Surrogate-model predictions

ML-predicted r²SCAN+rVV10 run on Pb(001)–Si-ended La2SiO5(010) interface (remark: this method failed a lab check: a work of adhesion's change between two substrates) finished: work of separation W_sep = 0.41 J/m2
ML-predicted r²SCAN+rVV10 run on film of Ir(100) on W5Si3(100) finished: work of separation W_sep = 4.29 J/m2
ML-predicted r²SCAN+rVV10 run on Fe(110)–WB(112) interface (remark: this method has passed no lab check, and failed one on pairs that react) finished: work of separation W_sep = 4.59 J/m2
ML-predicted r²SCAN+rVV10 run on Pnnm InS(101) on I41/amd ThSiO4(110) finished: work of separation W_sep = 1.06 J/m2
ML-predicted r²SCAN+rVV10 run on film of Ti2O(01-11) on ZrB2(11-20) finished: work of separation W_sep = 3.64 J/m2
ML-predicted r²SCAN+rVV10 run on film of Ag(111) on Sr2ZnN2(110) (remark: this method failed a lab check: work of separation) finished: work of separation W_sep = 1.05 J/m2
ML-predicted r²SCAN+rVV10 run on Sn(100) on ZnGa2O4(001) (spinel structure) (remark: this method failed a lab check: a work of adhesion's change between two substrates) finished: work of separation W_sep = 0.76 J/m2
ML-predicted r²SCAN+rVV10 run on P63/mmc Be(0001) on I4/mmm WSi2(110) finished: work of separation W_sep = 3.12 J/m2
ML-predicted r²SCAN+rVV10 run on film of WN(10-10) on NaErS2(0001) (remark: this method failed a lab check: work of separation) finished: work of separation W_sep = 0.4 J/m2
ML-predicted r²SCAN+rVV10 run on I4/mcm Co2B(211) on Pm-3m TaIr3(110) finished: work of separation W_sep = 4.82 J/m2
ML-predicted r²SCAN+rVV10 run on Fm-3m ScB12(111) on Fd-3m HfMo2(111) finished: work of separation W_sep = 7.94 J/m2
ML-predicted r²SCAN+rVV10 run on film of Sr3As4(110) on Pb2OClF(010) finished: work of separation W_sep = 0.8 J/m2